Estimates, from a fitted model

Columns: ML-estimated average atomic volume [Å³]; ML-estimated enthalpy of formation from the elements [eV/atom]; ML-estimated thermal conductivity [W m⁻¹ K⁻¹]
Ge2H8N6NiS2, 11.12 -0.17 2.60
CrF6V (Fm-3m), 12.92 -3.1 3.99
Co3DyS2, 14.68 -0.9 3.08
PSiTa (P4/nmm), 14.99 -0.72 19.1
Ba3TiBe2As6Si2O20, 14.71 -2.4 1.73
AsC12H8ClF2, 11.89 -0.15 2.34
AlCl4CuH8N4, 12.35 -0.68 1.82
Cd2InC10IO10, 16.93 -0.78 2.06